Machine-learning estimates, not calculations

ML-estimated HSE06 run on monoclinic HfO2 [P21/c], Ba replacing a Hf atom paired with substitutional Ni on the Hf sublattice (remark: shallow levels aren't counted) finished: charge transition level (-3/-4) below the conduction band minimum = 3.21 eV
ML-estimated HSE06 run on 4H-SiC, P in place of one C atom beside Co on the C site finished: binding energy (positive if they attract) (between neutral defects) = 1.72 eV